Surrogate-model predictions

CaF2(111) (Fm-3m) on GaSe(0001) (P63/mmc) by surrogate r2SCAN+rVV10 → ideal work of separation (W_sep) 0.32 J/m2
I4/mmm Ca2ZnN2(110) on I41/a CaZnF4(101) by surrogate r2SCAN+rVV10 → ideal work of separation (W_sep) 1.88 J/m2
NdPt2(110) (Fd-3m) on Zr3Si(110) (P42/n) by surrogate r2SCAN+rVV10 → ideal work of separation (W_sep) 3.99 J/m2
Fm-3m Ca(110) on Pm-3m NiAl(110) by surrogate r2SCAN+rVV10 → ideal work of separation (W_sep) 1.8 J/m2